Approximate values from a learned model for known or invented materials

orthorhombic NiGe (101)/cubic TaC (100) by ML-r2SCAN+rVV10 (remark: this method failed a lab check) => work of separation (WoS) 2.35 J/m^2